Mg6Pd3Ga (Cmc21), Pd and Ga on each other's sites, charge: 0 / ML-r2SCAN / energy cost of swapping two nearby atoms 0.52 eV
non-crystalline Ge0.08Sb0.21Te0.03Se0.68 / ML-r²SCAN+rVV10 (remark: a learned potential made the glass) / dens. 4.84 g cm⁻³
wakefieldite (yttrium orthovanadate), (100) surface / ML-RPBE / H adsorption energy (RPBE) 0.18 eV
orthorhombic AlGaN2(100) [wurtzite (11-20)]/tetragonal Cu2ZnSiTe4(001) junction / ML-r²SCAN+rVV10 (remark: this method failed a lab check) / W_sep 0.95 J/m^2
SrNi2Al9 (P6/mmm) / ML-r2SCAN / plasma frequency 4.14 eV
Sc6As2Se3S (C2/m) / ML-r2SCAN / plasma frequency 3.62 eV
manganese selenide Mn3Se (Pmma), (211) surface / ML-r2SCAN / surface formation energy 0.66 J/m^2
Tl2SeBr6 (P2) / ML-r²SCAN and r²SCAN+rVV10 / low-frequency dielectric constant 14.3